Provenance: each value below was estimated by a machine-learned model emulating the named method, and none was calculated or measured. Some random noise has been added.

If ML-predicted DFT-r2SCAN is used for an interface between ScB2 and SiGe(100) containing B on the Si sublattice (remark: an idealized interface), the resulting dopant segregation energy (best interface site relative to the semiconductor interior, negative if the interface is preferred) is -0.60 eV.
For a system consisting of the Cr_i defect at the plane of contact between Y3Si5 and Ge(100) (remark: an idealized interface), the ML-predicted DFT-r2SCAN segregation energy (best interface site versus semiconductor bulk, negative values favour pile-up) is -3.14 eV.
We report the ML-predicted DFT-r2SCAN segregation energy (minimum dopant energy over interface sites minus its energy within the semiconductor) for interstitial B at the buried interface of Mo2C (ζ-Fe2N type)-covered SiGe(100) (remark: an idealized interface) as -3.4 eV.
The segregation energy obtained with ML-predicted DFT-r2SCAN for interstitial Ti placed at the amorphous AlN0.14O1.29-on-Si(100) interface (remark: an idealized interface; a learned potential made the glass) is -0.3 eV.
The segregation energy (final minus initial energy as the dopant leaves the semiconductor interior for the best interface site) obtained with ML-predicted DFT-r2SCAN for interstitial Hf at the interface that Ge(111) forms with Pd2Ge (remark: an idealized interface) is -3.62 eV.
